Values estimated by a neural network for real and hypothetical materials (not calculations).

Calculations on BeAlPSe (P63) with ML-HSE yield a predicted band gap E$_g$ of 2.87 eV.